# Properties predicted by machine learning for known or invented materials

Formula & Space group & Functional & Remark & Result \\
\hline
La3In5O12 & Ia-3d & ML-hybrid DFT (HSE06) & - & formation energy per atom -2.33 eV/atom \\
NiSi2(110)–ZrS2 monolayer interface & - & ML-r²SCAN+rVV10 with HSE06 band edges & this method failed a lab check & Ec − EF at the interface 0.35 eV \\